| Formula | Space group | Functional | Young's modulus [GPa] |
|---|---|---|---|
| Ca<sub>4</sub>Sc<sub>7</sub>TiZr<sub>4</sub>AsO<sub>23</sub> | P1 | ML-r2SCAN+rVV10 | 181 |